Calculated results with some random noise added

GaN, -3 state of B_Ga with a neighbouring V_Ga, wurtzite; approximate r2SCAN; migration barrier (in all three dimensions): 1.78 eV
fluorite CaF2, Cl substituting F and migrating via a F vacancy with charge +1; approximate HSE06; energy barrier for diffusion (excluding formation) (in all three dimensions): 0.29 eV
In2O3 [Ia-3], migration of interstitial carbon, bixbyite, charge +4; approximate HSE06; migration barrier (in all three dimensions): 2.06 eV
WSe2, interstitial He atoms in charge state 0, bulk 2H; approximate r2SCAN; hopping barrier for long-range diffusion (within the (0 0 1) plane): 1.08 eV
SrTiO3, Pd_i in charge state +2, tetragonal; approximate HSE06; rate-limiting migration barrier (in all three dimensions): 3.41 eV
AlN [P63mc], migration of interstitial boron, wurtzite, charge +3; approximate r2SCAN; migration barrier (within the (0 0 1) plane): 1.38 eV
Ni [Fm-3m], N migration by the interstitial mechanism, fcc; approximate r2SCAN; migration energy (in all three dimensions): 1.64 eV
silicon, Cu_int, q = 0, unpaired electrons: 1; approximate r2SCAN (remark: At the lowest form or the saddle a carrier is only weakly bound, and spreads over much of the supercell); energy barrier for diffusion (excluding formation) (in all three dimensions): 0.4 eV
TiO2, Br interstitial, q = +1, anatase; approximate HSE06; kinetic barrier to long-range diffusion (in all three dimensions): 0.86 eV
CdTe [F-43m], interstitial Zr diffusion, zinc-blende, charge +4; approximate r2SCAN; rate-limiting migration barrier (in all three dimensions): 0.77 eV
4H-SiC, Ar in interstitial configuration, q = 0; approximate r2SCAN (remark: At the highest saddle the closed shell isn't the lowest electronic state); diffusion barrier (within the (0 0 1) plane): 1.96 eV
C [Fd-3m], interstitial Sn atom with charge +2, diamond-cubic; approximate r2SCAN (remark: r2SCAN's barrier changed by -0.55 eV from the smaller supercell to the larger, so it may not be converged in the cell's size; In r2SCAN a form with the displaced host atom further from the guest, or the host further rearranged, lies up to 0.5 eV below the lowest compact form); hopping barrier for long-range diffusion (in all three dimensions): 3.65 eV